Estimated by a model fitted to DFT

ML-predicted r2SCAN+rVV10 run on Mo(100) [Im-3m] on TaN(11-20) [P-62m] finished: work of separation (WoS) = 3.91 J/m²
ML-predicted r2SCAN+rVV10 run on MgGeP2(101) [I-42d] on MnO2(110) [P42/mnm] finished: work of separation (WoS) = 1.76 J/m²